# Estimates from a network trained on simulations for known or invented materials

Within ML-r2SCAN meta-GGA, TlIn3Cu2Bi3S11 [P-1] is found to have a birefringence of 0.248.